Al2 Na1 O7 Pt1 Sm1 (space group P3) by ML-HSE (remark: 4f levels left out) -> estimated band gap 3.77 eV
La1 Nb1 O6 Ti1 (space group P312) by ML-HSE -> estimated band gap 4.93 eV
Cr2 Nd1 O8 Rb1 (space group Pbcn) by ML-HSE (remark: 4f levels left out) -> estimated band gap 4.07 eV
As2 S5 Si1 (space group P2/c) by ML-HSE -> estimated band gap 2.74 eV